# Values estimated by a neural network

Calculations on Fm-3m CaO(100) on P-3m1 La2O3(0001), fit 2 with ML-r2SCAN+rVV10 with HSE06 band edges yield a barrier height for electrons going from La2O3 to CaO of 0.45 eV.
Calculations on the tetragonal silver indium selenide (110)/orthorhombic barium zinc oxysulfide (010) heterojunction with ML-r2SCAN+rVV10 with HSE06 band edges yield a barrier height for electrons going from BaZnOS to AgInSe2 of -1.50 eV.